## Zr3Tl9TeI19 [P1]
ML-r²SCAN+rVV10 results
cohesive energy E_c: 2.96 eV atom⁻¹

## Te2Ge3O12 [R-3c]
ML-r2SCAN results
cohesive energy E_c: 4.28 eV atom⁻¹

## TiIn2MgO6 [P1]
ML-r2SCAN results
cohesive energy E_c: 5.32 eV atom⁻¹

## PtCuS2 [P6222]
ML-r²SCAN+rVV10 results
cohesive energy E_c: 4.46 eV atom⁻¹

## Ni4TiSc2As4 [P-6m2]
ML-r2SCAN results
cohesive energy E_c: 4.75 eV atom⁻¹

## C7H6N2O2S [Pna21]
ML-r²SCAN+rVV10 results
cohesive energy E_c: 4.90 eV atom⁻¹

## Pt15IrFe2Sc6 [P2/m]
ML-r2SCAN results
cohesive energy E_c: 6.28 eV atom⁻¹

## V4Ca4Na4KO16F [I-4]
ML-r2SCAN results
cohesive energy E_c: 5.47 eV atom⁻¹

## Co2SrAsSb [I4mm]
ML-r2SCAN results
cohesive energy E_c: 3.80 eV atom⁻¹

## Pd5ScP [P4/mmm]
ML-r2SCAN results
cohesive energy E_c: 4.82 eV atom⁻¹

## Ag2Sn3Se6 [C2/m]
ML-r2SCAN results
cohesive energy E_c: 3.11 eV atom⁻¹

## V4MnZrSb7P2 [I-4m2]
ML-r2SCAN results
cohesive energy E_c: 3.86 eV atom⁻¹

## W9V3Al5Ta9 [Pnma]
ML-r2SCAN results
cohesive energy E_c: 7.00 eV atom⁻¹

## Zr11Ge10 [I4/mmm]
ML-r2SCAN results
cohesive energy E_c: 5.72 eV atom⁻¹

## Cu4CaN2 [P42/mnm]
ML-r2SCAN results
cohesive energy E_c: 4.07 eV atom⁻¹

## Nb4Ga [Fmmm]
ML-r2SCAN results
cohesive energy E_c: 5.86 eV atom⁻¹

## MoCo3Si4 [R-3m]
ML-r2SCAN results
cohesive energy E_c: 5.20 eV atom⁻¹

## K2ICl [R-3m]
ML-r²SCAN+rVV10 results
cohesive energy E_c: 3.11 eV atom⁻¹

## HfLi2SO6 [C2]
ML-r2SCAN results
cohesive energy E_c: 5.39 eV atom⁻¹

## Ba4P2Te [I-42d]
ML-r²SCAN+rVV10 results
cohesive energy E_c: 4.18 eV atom⁻¹

## MgMoO4 (magnesium molybdate) [P-1]
ML-r²SCAN+rVV10 results
cohesive energy E_c: 5.72 eV atom⁻¹

## Th9H11Cu2N15 [P-1]
ML-r²SCAN+rVV10 results
cohesive energy E_c: 5.57 eV atom⁻¹

## Na4PbGe2Se6 [C2]
ML-r²SCAN+rVV10 results
cohesive energy E_c: 3.37 eV atom⁻¹

## Rh4Zn4YSr4 [P-3m1]
ML-r2SCAN results
cohesive energy E_c: 3.36 eV atom⁻¹